# Values estimated by a neural network for known or invented materials (not simulated directly)

In₂AlAs₃ (Cmc2₁) was studied in ML-r2SCAN and r2SCAN+rVV10, where its ε_inf equals 10.3.
Within ML-r2SCAN and r2SCAN+rVV10, LiNpSe₂ (Fddd) is found to have an ε_inf of 7.69.
Within ML-r²SCAN, Pr2OS2 (P21/c) is found to have an ε_inf of 5.91.
Rb2Y2CoNi3F16 (P21/c) was studied in ML-r2SCAN+U and HSE06, where its ε_inf equals 2.23.
Sc₂Ti₄GeO₁₃ (Cm) was studied in ML-r²SCAN, where its r2SCAN-calculated ε_inf equals 5.09.
Within ML-HSE06, K₂TlMoF₆ (P2₁/c) is found to have an ε_inf of 2.37.
Ba₄TlO₆ (R3) was studied in ML-r²SCAN, where its r2SCAN-calculated ε_inf equals 4.81.
Cd₂Ge₂AsP₃ (C2) was studied in ML-HSE06, where its ε_inf equals 10.5.